Estimated by a model fitted to DFT

At the estimated HSE06 hybrid DFT level, Ca on Si's site next to Fe on Si's site in alpha-quartz SiO2 in P3221 shows a complex binding energy for neutral defects (positive means attraction) of 1.66 eV.
At the estimated HSE06 hybrid DFT level, Al on Ga's site next to Be on Ga's site in InGaZnO4 in P2/m (an ordered alloy) shows a complex binding energy for neutral defects (positive means attraction) of 0.04 eV.
At the ML-estimated HSE06 hybrid DFT level, a vacancy–hafnium defect pair (VHf–HfO) in HfO2 in Pca21 shows a complex binding energy for (Hf_O–V_Hf)[2+] formed from Hf_O[6+] + V_Hf[4−] (positive means attraction) of 6.37 eV.
According to surrogate HSE06 hybrid DFT, a potassium–barium defect pair (KZr–BaZr) in baddeleyite (ZrO2) has a complex binding energy for (Ba_Zr–K_Zr)[−] formed from Ba_Zr[0] + K_Zr[−] (positive means attraction) of 1.86 eV.
According to ML-predicted HSE06 hybrid DFT, a chlorine–carbon defect pair (Cl_i–C_i) in Si has a complex binding energy for (C_i–Cl_i)[−] formed from C_i[−] + Cl_i[0] (positive means attraction) of 2.23 eV.
According to estimated HSE06 hybrid DFT, Cd on C's site next to Si on C's site in 4H-SiC in P63mc has a complex binding energy for neutral defects (positive means attraction) of 0.77 eV.
At the estimated HSE06 hybrid DFT level, a tin–arsenic defect pair (SnAl–AsO) in corundum (Al2O3) shows a complex binding energy for (As_O–Sn_Al)[0] formed from As_O[−] + Sn_Al[+] (positive means attraction) of 1.41 eV.
At the ML-predicted HSE06 hybrid DFT level, a gallium–arsenic defect pair (Ga_i–As_O) in β-Ga2O3 in C2/m shows a complex binding energy for neutral defects (positive means attraction) of 2.7 eV.
At the ML-estimated HSE06 hybrid DFT level, an aluminum–iron defect pair (Al_i–Fe_Al) in AlN shows a complex binding energy for neutral defects (positive means attraction) of 3.88 eV.
At the ML-estimated HSE06 hybrid DFT level, K on Ti's site next to interstitial Fe in anatase TiO2 in I41/amd shows a complex binding energy for (K_Ti–Fe_i)[2−] formed from K_Ti[3−] + Fe_i[+] (positive means attraction) of 0.49 eV.
At the ML-estimated HSE06 hybrid DFT level, interstitial C next to interstitial K in wurtzite GaN in P63mc shows a complex binding energy for (C_i–K_i)[0] formed from C_i[−] + K_i[+] (positive means attraction) of 1.09 eV.
According to surrogate HSE06 hybrid DFT, a cobalt–antimony defect pair (Co_i–Sb_Ge) in Ge has a complex binding energy for neutral defects (positive means attraction) of -0.15 eV.